Surrogate-model predictions

We ran ML-r2SCAN+rVV10 on Zr(0001) on LaGaO3(010) (orthorhombic perovskite structure) (remark: this method failed a lab check: a work of adhesion's change between two substrates) and found that its work of separation is 3.82 J m⁻². We ran ML-r2SCAN+rVV10 on the chromium(110)/zircon-structured hafnium silicate (101) interface (remark: this method failed a lab check: a work of adhesion's change between two substrates) and found that its work of separation is 1.63 J m⁻². We ran ML-r2SCAN+rVV10 on Cmcm HfTe5(010) on I4/mmm Gd2BiO2(101) and found that its work of separation is 1.01 J m⁻². We ran ML-r2SCAN+rVV10 on the rubidium hexachloroplatinate (111)/aluminum nitride (0001)B interface and found that its work of separation is 0.88 J m⁻².